Estimates, from a fitted model

Columns: ML-estimated elastic modulus [GPa]; ML-estimated total thermal conductivity [W/(m K)]; ML-estimated shear modulus [GPa]; ML-estimated Debye characteristic temperature [K]
Pd₅Bi₆Ni₂ | 77 18 27 175
Ti₂Zr₂C₃N | 445 31 180 770
Ti₀.₂₈W₀.₇₂C | 524 34 220 618
AlTa₄O₃ | 253 9 100 350
Ta₀.₂₃V₀.₇₇C | 473 28 210 801
Co₀.₁Au₀.₉ | 89 66 31 165
Ti₀.₉W₀.₁C | 480 30 200 845
Al₁.₁Zr₀.₀₂Ti₂.₉₈C₁.₈ | 289 32 120 734
EuZn0.9Cd0.1Si | 94 3.4 39 281
orthorhombic Li₂Si₁.₉₂Ge₀.₀₈O₅ (Ccc2) | 129 4.2 54 675
Ag₂Se₀.₉₃S₀.₀₇ | 32.9 0.27 12 148
Imma Sn3Ge | 63 11 25 224
NiTaY | 87 6.5 31 212
Dy₁.₉₅Eu₀.₀₅Ge₂O₇ | 163 3.4 60 439
Al₀.₇₂Co₆.₃₂W₀.₈₈C₀.₀₈ | 266 17 100 452
Cr2Ga6Fe5Ni2 | 165 10 61 377
Ti₀.₅₆Nb₀.₄₄C | 503 38 210 839
MoMnIr | 322 19 120 382
cobalt monochloride (CoCl) | 37.9 3.9 14 216
Ge4Cu9 | 118 60 42 324
NbSbO₅ | 203 6.1 79 495
Ca4Ru3O10 | 162 3.6 60 469
CuMnInSe3 | 49.2 1.7 18 204
Hf₀.₂V₀.₈C | 443 20 190 775
MoTiZrC₃ | 442 18 180 737
Al₅Te₃As₃ | 65 5.4 26 264
Rh₅Sb | 201 18 74 323
dihafnium nitride (Hf₂N) | 268 25 110 349
CePSn | 98 6.3 39 259
AlLa₄B₃ | 92 7.1 37 280
Sc₀.₄Yb₁.₆Si₂O₇ | 193 3.9 69 515
V2.26Mo0.74Si | 309 14 120 561